Estimates for ideal, clean interfaces

* Fm-3m Al(100) on P42/mnm MoO2(101): surrogate r2SCAN+rVV10 work of separation 2.35 J/m²
* P-421m BaS3(101) on I-42d CuInSe2(101): surrogate r2SCAN+rVV10 work of separation 0.48 J/m²
* P63/mmc Ti3Al(10-10) on P-31m Ta2N(11-2-1): surrogate r2SCAN+rVV10 work of separation 4.32 J/m²
* orthorhombic PtO₂(110) with a trigonal HfS₂(0001) overlayer: surrogate r2SCAN+rVV10 work of separation 0.37 J/m²
* hexagonal C(0001) with a cubic LaNi₂(100) overlayer: surrogate r2SCAN+rVV10 work of separation 0.97 J/m²
* tetragonal NbGa₃(101) with a cubic Ni₃Ge(111) overlayer: surrogate r2SCAN+rVV10 work of separation 3.24 J/m²
* Os(0001) coating on W₂B(101): surrogate r2SCAN+rVV10 (remark: this method has passed no lab check, and failed one on pairs that react) work of separation 5.68 J/m²
* cubic GaAs(110) with a cubic K(100) overlayer: surrogate r2SCAN+rVV10 (remark: this method failed a lab check: work of separation) work of separation 0.79 J/m²
* Fm-3m Cu(111) on Pm-3m TmMg(110): surrogate r2SCAN+rVV10 work of separation 2.97 J/m²
* tetragonal CaCrO₄(110) with a tetragonal TiH₂(101) overlayer: surrogate r2SCAN+rVV10 (remark: this method failed a lab check: work of separation) work of separation 1.23 J/m²
* Fm-3m HfO2(110) on P-31m CdAs2O6(10-10): surrogate r2SCAN+rVV10 work of separation 1.82 J/m²
* tetragonal NbIr(100) with a cubic Rh₂P(110) overlayer: surrogate r2SCAN+rVV10 work of separation 4.6 J/m²
* cubic Cu(110) with a cubic LaPb₃(100) overlayer: surrogate r2SCAN+rVV10 work of separation 2.33 J/m²
* tetragonal In(110) with a hexagonal Ru(0001) overlayer: surrogate r2SCAN+rVV10 work of separation 2.89 J/m²
* hexagonal NbB₂(101̄1) with a cubic Rh(100) overlayer: surrogate r2SCAN+rVV10 work of separation 4.49 J/m²
* tetragonal CaHI(001) with an orthorhombic Ir₂Si(001) overlayer: surrogate r2SCAN+rVV10 (remark: this method failed a lab check: work of separation) work of separation 0.45 J/m²
* Fm-3m TiC(100) on Pnma YScO3(100): surrogate r2SCAN+rVV10 (remark: this method failed a lab check: work of separation) work of separation 1.78 J/m²
* orthorhombic Ca₂SiO₄(100) with a cubic YAg(100) overlayer: surrogate r2SCAN+rVV10 (remark: this method failed a lab check: work of separation) work of separation 1.09 J/m²
* monoclinic Ga₂Se₃(010) with a rhombohedral NiS(112̄0) overlayer: surrogate r2SCAN+rVV10 (remark: this method failed a lab check: work of separation) work of separation 0.94 J/m²
* cubic Si(111) with a cubic ZrC(100) overlayer: surrogate r2SCAN+rVV10 (remark: this method failed a lab check: work of separation) work of separation 2.85 J/m²
* P213 CoSi(110) on Pm-3m HfRu(110): surrogate r2SCAN+rVV10 work of separation 4.39 J/m²
* Fd-3m LaNi2(111) on R-3m B6O(10-11): surrogate r2SCAN+rVV10 (remark: this method failed a lab check: work of separation) work of separation 3.88 J/m²
* hexagonal WC(101̄1) with a cubic V(110) overlayer: surrogate r2SCAN+rVV10 work of separation 5.41 J/m²
* P4mm BaTiO3(110) on Fm-3m Rb2PtCl6(110): surrogate r2SCAN+rVV10 work of separation 0.32 J/m²
* rhombohedral TlBiTe₂(0001) with a hexagonal WC(101̄1) overlayer: surrogate r2SCAN+rVV10 (remark: this method failed a lab check: work of separation) work of separation 1.44 J/m²
* cubic Mo₃Si(110) with a cubic Rh₂P(110) overlayer: surrogate r2SCAN+rVV10 work of separation 4.27 J/m²
* hexagonal Os(0001) with a cubic Pb(110) overlayer: surrogate r2SCAN+rVV10 work of separation 2.5 J/m²
* cubic GaAs(110) with a cubic KMgF₃(110) overlayer: surrogate r2SCAN+rVV10 work of separation 0.79 J/m²
* rhombohedral RbTmO₂(0001) with a cubic CdS(100) overlayer: surrogate r2SCAN+rVV10 work of separation 0.4 J/m²
* cubic Mo₃Ge(100) with an orthorhombic ZrSi₂(010) overlayer: surrogate r2SCAN+rVV10 work of separation 4.14 J/m²
* monoclinic SrAl₄O₇(100) with a tetragonal Pt₂Si(101) overlayer: surrogate r2SCAN+rVV10 (remark: this method failed a lab check: work of separation) work of separation 0.76 J/m²
* cubic Na(110) with a hexagonal Ru(101̄0) overlayer: surrogate r2SCAN+rVV10 work of separation 1.8 J/m²